| compound | theory | remark | ideal work of separation [J/m^2] |
|---|---|---|---|
| titanium aluminide (101) on top of orthorhombic perovskite-structured calcium zirconate (001) | ML-r2SCAN+rVV10 | this method failed a lab check | 1.81 |
| tantalum(110) on top of ζ-Fe2N-structured dimolybdenum carbide (110) | ML-r2SCAN+rVV10 | this method failed a lab check | 4.90 |
| titanium(0001) on top of Fe2P-structured palladium silicide (10−11) | ML-r2SCAN+rVV10 | this method failed a lab check | 3.97 |
| nickel(111) on top of ζ-Fe2N-structured divanadium carbide (111) | ML-r2SCAN+rVV10 | this method failed a lab check | 4.03 |
| titanium aluminide (101) on top of rock salt-structured potassium chloride (001) | ML-r2SCAN+rVV10 | this method failed a lab check | 0.35 |
| tungsten(110) on top of molybdenum disilicide-structured tungsten disilicide (001) | ML-r2SCAN+rVV10 | this method failed a lab check | 4.87 |
| platinum(111) on top of rock salt-structured potassium chloride (001) | ML-r2SCAN+rVV10 | this method failed a lab check | 0.50 |
| Pt3Sn(111) on top of alumina(100) (β-gallia type) | ML-r2SCAN+rVV10 | this method failed a lab check | 0.55 |
| platinum(111) on top of Nb-terminated aluminium diboride-structured niobium diboride (0001) | ML-r2SCAN+rVV10 | this method failed a lab check | 5.97 |
| thallium(0001) on top of rock salt-structured calcium oxide (110) | ML-r2SCAN+rVV10 | this method failed a lab check | 0.91 |
| chromium(110) on top of rock salt-structured strontium oxide (110) | ML-r2SCAN+rVV10 | this method failed a lab check | 1.84 |
| K(110) on ZnAl2O4(001) (spinel structure) | ML-r2SCAN+rVV10 | this method failed a lab check | 0.51 |
| Mo(110) on ZrO2(101) (tetragonal zirconia structure) | ML-r2SCAN+rVV10 | this method failed a lab check | 1.90 |
| bismuth(0001) on top of bixbyite-structured yttrium oxide (110) | ML-r2SCAN+rVV10 | this method failed a lab check | 0.46 |
| iridium(001) on top of B-terminated CuAl2-structured dimolybdenum boride (001) | ML-r2SCAN+rVV10 | this method failed a lab check | 5.57 |
| tantalum(110) on top of delafossite-structured PtCoO2(01−12) | ML-r2SCAN+rVV10 | this method failed a lab check | 4.19 |